Estimated by a model fitted to DFT

ML-estimated HSE06 run on 4H-SiC (P63mc), Ga on C's site next to P on C's site finished: binding energy (positive if they attract) (Ga_C(+1) + P_C(+1) → Ga_C–P_C(+2)) = -0.16 eV
estimated HSE06 run on InGaZnO4 (P2/m), one Zn atom in place of a host Ga atom and one P atom in place of a host O atom on neighbouring sites, an ordered alloy finished: binding energy at E_F = the valence band's top = 2.58 eV
ML-predicted HSE06 run on silicon-I, Na interstitial neighboring a vanadium interstitial finished: E_bind (positive if bound) for (Na_i-vanadium_i)¹⁺ from Na_i¹⁺ + vanadium_i⁰ = 0.34 eV
ML-predicted HSE06 run on bulk hexagonal BN, Ti_B-Ti_B complex finished: binding energy (positive if they attract) (Ti_B(0) + Ti_B(0) → Ti_B–Ti_B(0)) = 0.98 eV
ML-estimated HSE06 run on zinc-blende CdTe, I_Te substitutional defect as a nearest neighbour of one In atom in place of a host Cd atom finished: binding energy with the Fermi level at mid-gap = -0.32 eV
surrogate HSE06 run on wurtzite GaN, nearest-neighbor pair of interstitial beryllium and a fluorine atom occupying a nitrogen site finished: Fermi-level-dependent binding energy at the valence band's top = -1.8 eV
estimated HSE06 run on α-quartz SiO2, Cu_i defect with one Cu atom in place of a host Si atom as its nearest neighbour finished: binding energy of the neutral pair = 7.75 eV
ML-estimated HSE06 run on bixbyite In2O3 (Ia-3), Cl_O substitution paired with substitutional selenium on the oxygen sublattice finished: neutral complex dissociation energy = 0.09 eV
ML-predicted HSE06 run on θ-Al2O3, interstitial Fe next to an extra, interstitial Li atom finished: binding energy for all-neutral constituents = 0.5 eV
estimated HSE06 run on HfO2 (Pca21), substitutional Si on the Hf site and a single Cr interstitial side by side finished: binding energy of the 0 complex = 1.27 eV
ML-HSE06 run on cassiterite (SnO2), Hf_Sn-N_O pair finished: binding energy at E_F = the conduction band's bottom = -0.13 eV
ML-HSE06 run on α-CaF2, Na_Ca-Sc_Ca pair finished: binding energy associated with Na_Ca(-1) + Sc_Ca(+1) → Na_Ca–Sc_Ca(0) = 0.56 eV
ML-HSE06 run on HfZrO4 (Pc), Sc on the Zr sublattice with the Li-on-Zr substitution as its nearest neighbour, an ordered alloy finished: energy lowering upon pairing, Li_Zr(0) + Sc_Zr(0) → Li_Zr–Sc_Zr(0) = 1 eV
surrogate HSE06 run on 2H-AlN, single H interstitial and Lu at a site normally held by Al side by side finished: complex binding energy for total charge -1 = 0.5 eV
surrogate HSE06 run on orthorhombic Si2N2O, complex of substitutional In on the Si site and Cl on the O sublattice at nearest-neighbour separation finished: binding energy, neutral complex from neutral partners = 5.57 eV
surrogate HSE06 run on monoclinic Ga2O3, N on O's site next to interstitial O finished: charge-conserving binding energy for N_O(+1) + O_i(0) → N_O–O_i(+1) = 1.26 eV
estimated HSE06 run on Ge-I, Al_Ge substitution next to interstitial C finished: binding energy (positive if they attract) (Al_Ge(-1) + C_i(+1) + h⁺ → Al_Ge–C_i(+1)) = 0.98 eV
surrogate HSE06 run on diamond, complex of Ti substituting for C and a single Al atom replacing C at nearest-neighbour separation finished: binding energy associated with Al_C(0) + Ti_C(+1) → Al_C–Ti_C(+1) = 2.71 eV
ML-estimated HSE06 run on SiGe, ordered as zinc blende (the real alloy is random), aluminum atom occupying a germanium site paired with an extra, interstitial manganese atom finished: complex binding energy for total charge 0 = 0.66 eV
ML-estimated hybrid DFT (HSE06) run on monoclinic ZrO2 (P21/c), S on O's site next to interstitial vanadium (V, which isn't a vacancy) finished: pairing energy for Fermi level in the middle of the gap (energy cost of separating the pair) = 0.29 eV
estimated HSE06 run on wurtzite ZnO (P63mc), single La atom replacing Zn and the C-on-O substitution on neighbouring sites finished: pair binding energy (C_O(+4) + La_Zn(+1) → C_O–La_Zn(+5)) = -1.01 eV
estimated HSE06 run on quartz-type GeO2, Lu on the Ge site paired with a H atom at an interstitial site finished: binding energy (positive if they attract) (Lu_Ge(-1) + H_i(+1) → Lu_Ge–H_i(0)) = 1.5 eV
surrogate HSE06 run on anatase TiO2, substitutional Zn on the Ti site as a nearest neighbour of the F-on-O substitution finished: neutral binding energy = 2.84 eV
estimated HSE06 run on cubic Y2O3, As_O-Zr_Y complex finished: binding energy (positive if they attract) (As_O(+5) + Zr_Y(+1) → As_O–Zr_Y(+6)) = -0.75 eV
ML-predicted HSE06 run on GaAs (gallium arsenide), Si substituting for Ga neighboring vanadium in an interstitial position finished: complex binding energy for (Si(Ga)-vanadiumᵢ)[+] from Si(Ga)[+] + vanadiumᵢ[0] (energy released on pairing) = 0.18 eV
ML-HSE06 run on tungstenite (WS2) (P63/mmc), B on W's site next to Sc on W's site finished: stabilization energy of the pair in B_W(-1) + Sc_W(-1) → B_W–Sc_W(-2) = 0.27 eV
ML-estimated HSE06 run on zinc-blende InP, N on P's site next to interstitial K finished: binding energy evaluated at the conduction band's bottom = 0.05 eV
ML-estimated HSE06 run on periclase (MgO), substitutional S on the O site paired with Cl at an interstitial site at nearest-neighbour distance finished: binding energy (positive if they attract) (Fermi level at the conduction band's bottom) = 0.41 eV
estimated HSE06 run on zinc-blende GaP (F-43m), In_Ga-Sc_Ga complex finished: binding energy (positive if they attract) (In_Ga(0) + Sc_Ga(0) → In_Ga–Sc_Ga(0)) = 0.01 eV
surrogate HSE06 run on alpha-SnO (P4/nmm), one N atom in place of a host O atom and a single Sr atom replacing Sn on neighbouring sites finished: complex binding energy, N_O(-1) + Sr_Sn(0) → N_O–Sr_Sn(-1) = -0.19 eV